# Machine-learning estimates for known or invented materials

| Compound | Symmetry | Method | Transverse speed of sound [km s⁻¹] |
|---|---|---|---|
| Br4Fr2NpO2 | P21/c, no. 14 | ML-r2SCAN+U | 1.063 |
| La-Co-Ir-In compound LaCoIrIn2 | I-4m2, no. 119 | ML-DFT-r2SCAN | 1.66 |